Estimates from a network trained on simulations.

| Formula | Functional | Unrelaxed work of separation [J/m²] |
|---|---|---|
| 1L BiOI supported on Pt(100) | ML-r2SCAN+rVV10 | 0.97 |
| monolayer MoSi2N4 on Co(0001) | ML-r2SCAN+rVV10 | 0.46 |
| 1L HfSe$_2$ supported on Cr(110) | ML-r2SCAN+rVV10 | 1.88 |
| 1L ZrS$_2$ supported on ZrSiTe | ML-r2SCAN+rVV10 | 0.26 |
| 1L Bi$_2$Se$_3$ supported on RhTe$_2$ | ML-r2SCAN+rVV10 | 0.30 |
| 1L InSe supported on Fe(110) | ML-r2SCAN+rVV10 | 2.31 |
| 1L GaSe supported on TiC(100) | ML-r2SCAN+rVV10 | 0.40 |
| 1L WSe$_2$ supported on HfTe$_2$ | ML-r2SCAN+rVV10 | 0.26 |